Output of a DFT surrogate for materials that may not exist (not calculations).

Compound  Symmetry  Method  Result
LiN₅Ti₄  P4/mmm  ML-r²SCAN  plasma frequency 4.41 eV
Co₆Si₅Zr₃  Pmmn  ML-r²SCAN  plasma frequency 1.82 eV
Pt₅S₄Se₆Te₅  P2₁/m  ML-r²SCAN  plasma frequency 0.97 eV
Ni₂Rh  Immm  ML-r²SCAN  plasma frequency 6.14 eV
Ag₃Bi₃Cu₂SiZr  P3̄m1  ML-r²SCAN  plasma frequency 3.91 eV
GePdS₄Y  Imma  ML-r²SCAN  plasma frequency 2.04 eV
LuSn₃  Pm3̄m  ML-r²SCAN  plasma frequency 7.77 eV
Gd₃S₆Sr  P2₁/m  ML-r2SCAN+rVV10  plasma frequency 1.30 eV
Y2Cu3AlGe4  P-4m2  ML-r²SCAN  plasma frequency 3.43 eV
Ag₂Ge₃Pd  I4/mmm  ML-r²SCAN  plasma frequency 6.22 eV
Ag₅As₂Bi₃Nd  P2₁/c  ML-r²SCAN  plasma frequency 3.09 eV
Bi₄Ca₂In₆Pd₁₉Sb₃  I4̄  ML-r²SCAN  plasma frequency 2.98 eV
Ba₆IrNi₆Ta₄Zn₃  Immm  ML-r²SCAN  plasma frequency 2.13 eV
Ag₆CaY  C2/m  ML-r²SCAN  plasma frequency 4.83 eV
Al₄GaIr₃Sr₂  P4̄m2  ML-r²SCAN  plasma frequency 4.25 eV
O₄Pb₃Ta₉Zr₅  P3  ML-r²SCAN  plasma frequency 2.38 eV
AgAu₁₄Ge  Amm2  ML-r²SCAN  plasma frequency 5.71 eV
Fe₅Rh₆Si  Cmmm  ML-r²SCAN  plasma frequency 4.13 eV
NdCo9Ga4  I4/mcm  ML-r²SCAN  plasma frequency 2.95 eV
Ga₄LaMg₂  Immm  ML-r²SCAN  plasma frequency 4.07 eV
Pt₄Rh₁₀Zn  P2₁2₁2  ML-r²SCAN  plasma frequency 4.36 eV
Ag₄As₂Ir₃  C2/m  ML-r²SCAN  plasma frequency 3.87 eV
hafnium tritelluride  P2₁/m  ML-r2SCAN+rVV10  plasma frequency 3.63 eV
MnCoCuZn  Pm  ML-r²SCAN  plasma frequency 5.28 eV
Ru₂TaZn  Fm3̄m  ML-r²SCAN  plasma frequency 4.76 eV
Pt4Se  P-421c  ML-r2SCAN, from the Fermi surface  mean plasma energy ħω_p 2.63 eV
AuIn₃Sr₂  Fmmm  ML-r²SCAN  plasma frequency 3.95 eV
La2ScPd4Sb3  P-4m2  ML-r²SCAN  plasma frequency 2.58 eV
C₃Mo₂Si  Cm  ML-r²SCAN  plasma frequency 2.47 eV
Mg5Co6Ge  Immm  ML-r²SCAN  plasma frequency 2.95 eV
BrF₄Pu₂  R3̄m  ML-r2SCAN+U  plasma frequency 0.41 eV
Ag₁₄CrZn  Amm2  ML-r²SCAN  plasma frequency 5.79 eV